These calculated values have been blurred a little, so none is exact.

Modelling substitutional Sr on the Hf site paired with substitutional Ta on the Hf site in HZO (#7, ordered alloy structure) (remark: some electrons of Sr_Hf–Ta_Hf(-5) may be the host's own; Sr_Hf–Ta_Hf(-5) may not be converged; some electrons of Ta_Hf(-3) may be the host's own) with approximate PBE0, one finds that the pair binding energy ((Sr_Hf-Ta_Hf) (q = -5) from Sr_Hf (q = -2) + Ta_Hf (q = -3), positive = bound) is about -1.14 eV.
What does approximate PBE0 give for the pair binding energy ((Mg_Al-N_O) (q = +3) from Mg_Al (q = 0) + N_O (q = +3), positive = bound) of Mg on Al's site next to N on O's site in theta-Al2O3 (C2/m) (remark: Mg_Al–N_O(+3) has rearranged away from the named sites; the host may rearrange around Mg_Al–N_O(+3))? about 1.49 eV.
Approximate DFT (r2SCAN) predicts the pair binding energy ((C_O-La_Zr) (q = 0) from C_O (q = +1) + La_Zr (q = -1), positive = bound) for C on O's site next to La on Zr's site in monoclinic ZrO2 (P21/c) to be 0.58 eV.
For a system consisting of W on In's site next to Zr on In's site in bixbyite In2O3 (Ia-3), the approximate PBE0 pair binding energy ((W_In-Zr_In) (q = +4) from W_In (q = +3) + Zr_In (q = +1), positive = bound) is -0.9 eV.
The approximate hybrid DFT (HSE06) result for the pair binding energy (Fermi level at the host's own trapped hole's level, positive = bound) of substitutional C on the O site paired with substitutional La on the Hf site in ferroelectric orthorhombic hafnia (remark: the host may rearrange around C_O–La_Hf(+5); C_O–La_Hf(+5) may not be converged; the host may rearrange around C_O(+6); C_O(+6) may not be converged; the host may rearrange around La_Hf(+2)) is about 0.32 eV.
The approximate hybrid DFT (HSE06) prediction for the pair binding energy (EF at the CBM, positive = bound) of substitutional N on the O site paired with substitutional Si on the Hf site in HZO (#7, ordered alloy structure) (remark: some electrons of Si_Hf(-2) may be the host's own) is about -0.5 eV.
Modelling substitutional P on the Si site paired with substitutional Ti on the Si site in β-silicon nitride (remark: some electrons of P_Si–Ti_Si(-5) may be the host's own; P_Si–Ti_Si(-5) may not be converged; some electrons of P_Si(-3) may be the host's own) with approximate DFT (r2SCAN), one finds that the pair binding energy ((P_Si-Ti_Si) (q = -5) from P_Si (q = -3) + Ti_Si (q = -2), positive = bound) is about -1.02 eV.
[approximate hybrid DFT (HSE06)] The pair binding energy ((Li_Zn-Vac_O) (q = -1) from Li_Zn (q = -1) + Vac_O (q = 0), positive = bound) for Li on Zn's site next to a vacancy of O in wurtzite ZnO (P63mc) (remark: Li_Zn probably holds its hole too weakly here) is -0.17 eV.
The entry for substitutional P on the Si site paired with a Ge vacancy defect in zinc-blende SiGe (#216, ordered alloy structure) (remark: P_Si–v_Ge(-2) can rearrange into a lower defect; P_Si(+1) can rearrange into a lower defect; v_Ge(-3) can rearrange into a lower defect) records the approximate hybrid DFT (HSE06) pair binding energy ((P_Si-Vac_Ge) (q = -2) from P_Si (q = +1) + Vac_Ge (q = -3), positive = bound) as about 1.36 eV.
